Neural-network predictions for known or invented materials.

β-Al1.25In0.25Ga0.5O3/β-AlGa0.5In0.5O3 heterostructure, pseudomorphic on β-Ga2O3(−201) | an ML model of a dielectric-dependent hybrid + spin-orbit coupling (remark: this method failed a lab check) | CBO (β-AlIn0.5Ga0.5O3 − β-Al1.25In0.25Ga0.5O3): -0.47 eV
PbTiO3/AgNb0.5Ta0.5O3 heterostructure, pseudomorphic on NaTa0.5Sb0.5O3(001) | an ML model of a dielectric-dependent hybrid + spin-orbit coupling (remark: this method failed a lab check) | CBO (AgTa0.5Nb0.5O3 − PbTiO3): -0.16 eV
Na0.5K0.5TaO3/AgTaO3 heterostructure, pseudomorphic on LaGa0.5Sc0.5O3(001) | an ML model of a dielectric-dependent hybrid + spin-orbit coupling (remark: this method failed a lab check) | CBO (AgTaO3 − K0.5Na0.5TaO3): 0.05 eV
PbHfO3/SrSnO3 heterostructure, pseudomorphic on SrSnO3(001) | an ML model of a dielectric-dependent hybrid + spin-orbit coupling (remark: this method failed a lab check) | CBO (SrSnO3 − PbHfO3): -0.58 eV